Machine-learning estimates, not calculations

According to ML-r2SCAN+rVV10, the R-3 In₆WO₁₂(11-20)/P6₃/mmc lithium peroxide (0001) interface has a work of separation W_sep of 1.39 J/m2. According to ML-r2SCAN+rVV10, the P-62m tantalum nitride (10-10)/Fm-3m potassium oxide (111) interface (remark: this method failed a lab check: work of separation) has a work of separation W_sep of 1.73 J/m2. At the ML-r2SCAN+rVV10 level, palladium(111) on top of silica(110) (rutile structure) (remark: this method failed a lab check: a work of adhesion's change between two substrates) shows a work of separation W_sep of 0.92 J/m2. At the ML-r2SCAN+rVV10 level, the Cmcm hafnium disilicide (001)/Ia-3 holmium oxide (110) interface (remark: this method failed a lab check: work of separation) shows a work of separation W_sep of 1.7 J/m2. According to ML-r2SCAN+rVV10, the Fddd RuAl₂(001)/Pnma antimony selenide (100) interface has a work of separation W_sep of 1.06 J/m2. At the ML-r2SCAN+rVV10 level, the Fd-3m LaNi₂(110)/P4₂/mnm V₈N(100) interface shows a work of separation W_sep of 3.69 J/m2. According to ML-r2SCAN+rVV10, osmium(0001) on top of aluminum phosphate (10−12) (berlinite type) (remark: this method failed a lab check: a work of adhesion's change between two substrates) has a work of separation W_sep of 1.03 J/m2. At the ML-r2SCAN+rVV10 level, the Cmcm hafnium disilicide (010)/F-43m silicon carbide (110) interface (remark: this method failed a lab check: work of separation) shows a work of separation W_sep of 2.86 J/m2. According to ML-r2SCAN+rVV10, the P6₃/mmc hafnium(0001)/Pm-3m thorium monotelluride (111) interface has a work of separation W_sep of 2.71 J/m2. According to ML-r2SCAN+rVV10, the P6₃/mmc indium monoselenide (0001)/P4₂/mnm titanium dioxide (101) interface has a work of separation W_sep of 0.26 J/m2. According to ML-r2SCAN+rVV10, the Fd-3m germanium(110)/Fm-3m hafnium oxide (110) interface has a work of separation W_sep of 0.97 J/m2. At the ML-r2SCAN+rVV10 level, the I4/mmm Gd₂BiO₂(101)/P-3m1 BaMg₂P₂(0001) interface (remark: this method failed a lab check: work of separation) shows a work of separation W_sep of 1.04 J/m2. At the ML-r2SCAN+rVV10 level, the P-6m2 LiPd(0001)/Fd-3m YNi₂(111) interface shows a work of separation W_sep of 3.2 J/m2. According to ML-r2SCAN+rVV10, the F-43m gallium arsenide (110)/P-3m1 calcium iodide (0001) interface has a work of separation W_sep of 0.19 J/m2. According to ML-r2SCAN+rVV10, the I4/mcm Mo₅Ge₃(101)/Cmc2₁ disilicon dinitride oxide (100) interface (remark: this method failed a lab check: work of separation) has a work of separation W_sep of 2.99 J/m2. According to ML-r2SCAN+rVV10, Pnma Ni2Si(001) on Fd-3m Ca2Ta2O7(100) (remark: this method failed a lab check: work of separation) has a work of separation W_sep of 1.05 J/m2. According to ML-r2SCAN+rVV10, the Cmcm nickel monoboride (010)/Pnma dicobalt silicide (001) interface has a work of separation W_sep of 3.41 J/m2. According to ML-r2SCAN+rVV10, the C2/m CuAl(11-2)/R-3m Sr₃P₂O₈(01-15) interface (remark: this method failed a lab check: work of separation) has a work of separation W_sep of 1.08 J/m2. According to ML-r2SCAN+rVV10, the I4/mmm indium(101)/Pnnm iron diarsenide (001) interface (remark: this method failed a lab check: work of separation) has a work of separation W_sep of 1.7 J/m2. According to ML-r2SCAN+rVV10, the R-3m arsenic(0001)/R-3m Ca₂PI(0001) interface (remark: this method failed a lab check: work of separation) has a work of separation W_sep of 0.18 J/m2. According to ML-r2SCAN+rVV10, the Fm-3m actinium dihydride (111)/Pnnm Pd₂B(010) interface has a work of separation W_sep of 2.19 J/m2. According to ML-r2SCAN+rVV10, the Fd-3m dititanium carbide (100)/Pbcn FeAl₃Si₂(001) interface has a work of separation W_sep of 3.61 J/m2. According to ML-r2SCAN+rVV10, P63/mmc Ti2GaN(0001) on C2/c CaAl4O7(100) (remark: this method failed a lab check: work of separation) has a work of separation W_sep of 2.16 J/m2. According to ML-r2SCAN+rVV10, the Pnma Cr₃C(001)/Pm-3m ErMg(110) interface has a work of separation W_sep of 3.63 J/m2.